Rough figures, taken from calculations and perturbed at random.

Within the approximate HSE approximation, the (3+/2+) thermodynamic transition level above the valence band edge for a complex of a missing oxygen atom and niobium incorporated on the hafnium sublattice in monoclinic HfO2 (#14) takes the value about 2.93 eV.
In the case of rhombohedral MgPSe3(0001) deposited on 6H SiC(0001)B, the electron barrier from SiC into MgPSe3 from approximate r2SCAN+rVV10 with HSE06 band edges is about 1.6 eV.
This section concerns a bilayer with SbI3 on top of phosphorene (remark: this method failed a lab check: barrier for holes), whose hole barrier from phosphorene into SbI3 in approximate r2SCAN+rVV10 with HSE06 band edges is about 1.07 eV.
Note that the approximate r²SCAN lowest obtained energy ΔE_min at 3.36 Å defect spacing and charge +2, measured from the closest-pair configuration for a complex of fluorine incorporated on the oxygen sublattice and fluorine incorporated on the oxygen sublattice in HfSiO4 (#141) is about 0.16 eV.
Turning to Au_i migration in GeO2 (#152, α-quartz, q=+1), the approximate r²SCAN energy barrier for migration along [0 0 1] amounts to 0.71 eV.
The (2+/+) thermodynamic transition level below the conduction band edge that approximate HSE assigns to a complex of the oxygen self-interstitial and germanium incorporated on the zirconium sublattice in m-ZrO2 is 4.40 eV.
The predicted energy barrier for migration along [1 0 1] for Cr_i migration in HfO2 (#14, monoclinic, q=+3, unpaired electrons: 3), using approximate r²SCAN, is 2.75 eV.
For reference, the approximate r²SCAN migration energy (E_m) for three-dimensional transport for Co migration by the interstitial mechanism in In2O3 (Ia-3, bixbyite, charge +2, unpaired electrons: 3) is 1.05 eV.
If you need the (-/2-) thermodynamic transition level above the valence band edge for a complex of a missing tungsten atom and rhenium incorporated on the tungsten sublattice in 2H-WS2 (#194), approximate r²SCAN gives 1.04 eV.
